| crystal | space group | case | functional | remark | (0/−1) defect level above the top of the valence band [eV] |
|---|---|---|---|---|---|
| TmRbO$_2$ | R$\bar{3}$m | substitutional magnesium on the thulium site (Mg$_\text{Tm}$) | ML-r2SCAN with HSE06 band edges | further charges may be stable; 4f levels left out | 1.18 |
| Mo$_4$Gd$_3$O$_{16}$F | P$\bar{1}$ | fluorine antisite on the oxygen site (F$_\text{O}$) | ML-HSE06 | further charges may be stable | 4.91 |
| Sr$_3$Na$_2$P$_4$ | P2$_1$/c | strontium-site vacancy (V$_\text{Sr}$) | ML-r2SCAN+rVV10 with HSE06 band edges | further charges may be stable | 0.23 |
| SnAg$_2$BaSeS$_3$ | P1 | substitutional nitrogen on the selenium site (N$_\text{Se}$) | ML-r2SCAN+rVV10 with HSE06 band edges | further charges may be stable | 0.00 |
| HfMgCu$_2$Te$_3$S | Cm | substitutional nickel on the hafnium site (Ni$_\text{Hf}$) | ML-r2SCAN with HSE06 band edges | further charges may be stable | 0.45 |
| In$_4$As$_3$P | P$\bar{4}$3m | substitutional germanium on the phosphorus site (Ge$_\text{P}$) | ML-r2SCAN+rVV10 with HSE06 band edges | further charges may be stable | 0.06 |
| Bi$_2$CaBa$_2$ | Cmc2$_1$ | substitutional lithium on the calcium site (Li$_\text{Ca}$) | ML-HSE06 | further charges may be stable | 0.07 |
| Sc$_2$O$_3$ | Ia$\bar{3}$ | substitutional gallium on the scandium site (Ga$_\text{Sc}$) | ML-r2SCAN | further charges may be stable | 5.09 |
| Ti$_2$HfCa$_3$N$_6$ | C2/m | substitutional aluminum on the calcium site (Al$_\text{Ca}$) | ML-HSE06 | further charges may be stable | 1.43 |
| HfBa$_2$O$_4$ | I4/mmm | substitutional niobium on the hafnium site (Nb$_\text{Hf}$) | ML-r2SCAN with HSE06 band edges | further charges may be stable | 4.46 |
| Sr3Cu4O8 | Ibam | Ni on Cu's site | ML-r2SCAN with HSE06 band edges | further charges may be stable | 1.32 |
| TaSnGaO$_6$ | P$\bar{1}$ | substitutional lead on the tantalum site (Pb$_\text{Ta}$) | ML-HSE06 | further charges may be stable | 0.98 |
| InPTe$_4$ | P$\bar{4}$2c | substitutional titanium on the indium site (Ti$_\text{In}$) | ML-HSE06 | further charges may be stable | 1.10 |
| tilasite (CaMgAsO$_4$F) | - | substitutional lithium on the magnesium site (Li$_\text{Mg}$) | ML-r2SCAN with HSE06 band edges | further charges may be stable | 1.78 |
| MnWS$_4$ | P$\bar{6}$m2 | sulfur antisite on the tungsten site (S$_\text{W}$) | ML-r2SCAN+rVV10 with HSE06 band edges | further charges may be stable | 0.80 |
| GeS$_2$ | I4$_1$/acd | substitutional zirconium on the germanium site (Zr$_\text{Ge}$) | ML-HSE06 | further charges may be stable | 2.97 |